Estimated by a model fitted to DFT

ML-estimated r2SCAN+rVV10 gives the orthorhombic Pt2Ge3(001)/cementite-type Cr3C(010) interface an ideal work of separation (W_sep) of 4.19 J/m2.
ML-estimated r2SCAN+rVV10 predicts that the bcc Na(111)/antiperovskite Ti3AlC(100) interface has an ideal work of separation (W_sep) of 0.95 J/m2.
ML-estimated r2SCAN+rVV10 gives the cubic MgAu(110)/L10 NbIr(101) interface an ideal work of separation (W_sep) of 2.95 J/m2.
ML-estimated r2SCAN+rVV10 predicts that the fluorite-type PrH2(110)/orthorhombic Hf3AlN(010) interface has an ideal work of separation (W_sep) of 1.97 J/m2.
ML-estimated r2SCAN+rVV10 gives Pm-3m CuAu3(100) on Fm-3m NdSb(100) an ideal work of separation (W_sep) of 1.8 J/m2.
ML-estimated r2SCAN+rVV10 gives the orthorhombic Y4C5(110)/fluorite-type NiSi2(111) interface an ideal work of separation (W_sep) of 2.2 J/m2.
ML-estimated r2SCAN+rVV10 gives the cubic SrPd2(100)/fcc Pt(111) interface an ideal work of separation (W_sep) of 2.99 J/m2.
ML-estimated r2SCAN+rVV10 predicts that the enargite Cu3AsS4(010)/cubic SrF2(111) interface has an ideal work of separation (W_sep) of 0.28 J/m2.
ML-estimated r2SCAN+rVV10 predicts that Y(0001) on ZnTiO3(10−14) (ilmenite structure) (remark: this method failed a lab check: a work of adhesion's change between two substrates) has a separation work of 2.99 J/m2.
ML-estimated r2SCAN+rVV10 gives TiAl(101) on TaN-ended Ta2N(−12−11) (ε-Fe2N structure) (remark: this method has passed no lab check, and failed one on pairs that react) a separation work of 3.89 J/m2.
ML-estimated r2SCAN+rVV10 gives the tetragonal Pt3Ge(211)/CsCl-type NdHg(111) interface an ideal work of separation (W_sep) of 3.44 J/m2.
ML-estimated r2SCAN+rVV10 predicts that the rhombohedral BiI3(0001)/orthorhombic Ag3AsS4(010) interface has an ideal work of separation (W_sep) of 0.23 J/m2.
ML-estimated r2SCAN+rVV10 gives Cmcm ScGe(001) on C2/m CuAl(10-1) an ideal work of separation (W_sep) of 2.36 J/m2.
ML-estimated r2SCAN+rVV10 gives the tetragonal Ti4O5(100)/monoclinic Zn2V2O7(111) interface (remark: this method failed a lab check: work of separation) an ideal work of separation (W_sep) of 2.45 J/m2.
ML-estimated r2SCAN+rVV10 gives I4/mcm Ta2B(101) on Fm-3m BaO(100) (remark: this method failed a lab check: work of separation) an ideal work of separation (W_sep) of 2.03 J/m2.
ML-estimated r2SCAN+rVV10 gives the bcc Nb(111)/cubic LaMg(110) interface an ideal work of separation (W_sep) of 2.61 J/m2.
ML-estimated r2SCAN+rVV10 predicts that Al(001) on Al2O3(01−12) (corundum structure) (remark: this method failed a lab check: a work of adhesion's change between two substrates) has a separation work of 1.07 J/m2.
ML-estimated r2SCAN+rVV10 predicts that Pm-3m ScPt(111) on Pm-3m HfIr3(110) has an ideal work of separation (W_sep) of 4.84 J/m2.
ML-estimated r2SCAN+rVV10 predicts that the tetragonal Ca4Sb2O(001)/tetragonal SrHCl(001) interface has an ideal work of separation (W_sep) of 0.23 J/m2.
ML-estimated r2SCAN+rVV10 predicts that the bcc Na(110)/β-W(110) interface has an ideal work of separation (W_sep) of 1.51 J/m2.
ML-estimated r2SCAN+rVV10 predicts that the α-Al(100)/orthorhombic Sb2S3(101) interface (remark: this method failed a lab check: work of separation) has an ideal work of separation (W_sep) of 0.86 J/m2.
ML-estimated r2SCAN+rVV10 predicts that the tetragonal CdSnP2(110)/orthorhombic BaZnF4(010) interface has an ideal work of separation (W_sep) of 0.61 J/m2.
ML-estimated r2SCAN+rVV10 predicts that the orthorhombic Pd7Se4(100)/cubic Fe(100) interface has an ideal work of separation (W_sep) of 2.73 J/m2.
ML-estimated r2SCAN+rVV10 gives the cubic TiC(100)/cubic NaBr(100) interface (remark: this method failed a lab check: work of separation) an ideal work of separation (W_sep) of 0.33 J/m2.
ML-estimated r2SCAN+rVV10 gives the cubic ScB12(111)/hexagonal ScB2(0001) interface an ideal work of separation (W_sep) of 7.26 J/m2.
ML-estimated r2SCAN+rVV10 predicts that the cubic RuAl(100)/orthorhombic Te2SO7(010) interface (remark: this method failed a lab check: work of separation) has an ideal work of separation (W_sep) of 1 J/m2.
ML-estimated r2SCAN+rVV10 gives the fcc Pd(100)/tetragonal AgGaSe2(101) interface (remark: this method failed a lab check: work of separation) an ideal work of separation (W_sep) of 1.98 J/m2.
ML-estimated r2SCAN+rVV10 predicts that Ce(111) on Ni2Si(210) (Co2Si structure) (remark: this method has passed no lab check, and failed one on pairs that react) has a separation work of 3.25 J/m2.
ML-estimated r2SCAN+rVV10 gives the monoclinic TaSe3(001)/orthorhombic CuTe(001) interface an ideal work of separation (W_sep) of 0.29 J/m2.
ML-estimated r2SCAN+rVV10 gives the D03 Fe3Al(100)/cubic TiRu(100) interface an ideal work of separation (W_sep) of 4.34 J/m2.
ML-estimated r2SCAN+rVV10 predicts that Fm-3m ScS(100) on Fd-3m LuIr2(110) has an ideal work of separation (W_sep) of 3.07 J/m2.
ML-estimated r2SCAN+rVV10 predicts that the hcp Os(0001)/tetragonal InGaAs2(100) [zincblende (110)] interface (remark: this method failed a lab check: work of separation) has an ideal work of separation (W_sep) of 2.67 J/m2.